MgW6O12 (space group R3), neutral O vacancy, O-rich / ML-r2SCAN+rVV10 / defect formation energy 5.26 eV
film of CdTi on amorphous HfSiO4, with 4.5 interfacial O atoms per nm² / ML-r²SCAN (remark: a learned potential made the glass; this method failed a lab check) / effective work function 4.12 eV
cubic KMgF3(110)/rhombohedral RbTbSe2(10-14) heterointerface / ML-r2SCAN+rVV10 with HSE06 band edges (remark: 4f levels left out) / valence offset (film less substrate) -5.88 eV
Ag2W5S12 (space group P2) / ML-r²SCAN / bulk modulus 35.5 GPa
amorphous Si85Mg15 oxynitride with 26% N / an ML model of a learned potential / density 2.56 g/cm³
SrCu(SeO3)2 (space group P-1) / ML-r²SCAN / shear modulus 21.6 GPa
a-B–Si–Sc–O (17.9 at.% B, 17.2 at.% Si, 1.5 at.% Sc and 63.4 at.% O) / ML-r2SCAN+rVV10 (remark: a learned potential made the glass) / formation energy -2.80 eV/atom
La3NbO7 (space group C2221), (110) surface, from the bulk band edges / ML-r²SCAN / ionization energy 5.92 eV
a-Al–B–Te–O (32.67 at.% Al, 6.37 at.% B, 0.8 at.% Te and 60.16 at.% O) / ML-r2SCAN+rVV10 (remark: a learned potential made the glass) / formation energy -3.06 eV/atom
YMg3As3 (space group R3m, #160) / ML-HSE / energy of formation -1.01 eV/atom
ordered SiTe1.25Se0.75 (space group I-4c2, #120), vacancy on the selenium sublattice / ML-HSE (remark: further charges may be stable) / transition level above valence band (0/-1) 2.01 eV
ZnBeP2ON4(0 1 1) surface (space group Pm, #6) / ML-r²SCAN / ionization energy 5.91 eV
W6I13F (space group Cmc21), (010) surface / ML-r2SCAN+rVV10 / ionization energy 5.91 eV
Ni3Hf2S7(0 1 0) surface (space group Pnma, #62) / ML-r2SCAN+rVV10 / ionization energy 5.87 eV
CaSr2Ta2Si2N8 (space group Pca21, #29), temperature: 300 / ML-r²SCAN / mean lattice thermal conductivity with one isotope of each element at 300 K by the Boltzmann equation in r2SCAN 1.27 W/(m K)
BaCr4Cu3F22 (space group I4/mmm, #139) / ML-r²SCAN / shear modulus 37.9 GPa
B-ended ScB2(11−21) covered by Pt(111) / ML-r2SCAN+rVV10 (remark: this method failed a lab check) / work of separation 4.60 J/m²
amorphous Si50Fe30H20 at 2.415 g/cm³ / ML-r2SCAN+rVV10 (remark: a learned potential made the glass) / Young's modulus 156 GPa
a-Te–Si–Ti–O (19.3 at.% Te, 12.7 at.% Si, 1.3 at.% Ti and 66.7 at.% O) / ML-r2SCAN+rVV10 (remark: a learned potential made the glass) / Young's modulus 52.4 GPa
ZnPO3 (space group P-1, #2) / ML-r2SCAN+U and HSE06 / electronic permittivity 2.86
Ge10H18Cl2Bi2O4Zn (space group C2/c, #15) / ML-r2SCAN+rVV10 / hole mass 2.37 m_e
KSc(SeO4)2 (space group P21/c, #14) / ML-r²SCAN / electronic permittivity 2.76
LaRhZnPt3 (space group Pmma) / ML-r²SCAN / plasma frequency 3.67 eV
film of Au3Al on amorphous ZrO2 / ML-r²SCAN (remark: a learned potential made the glass; this method failed a lab check) / effective work function 4.16 eV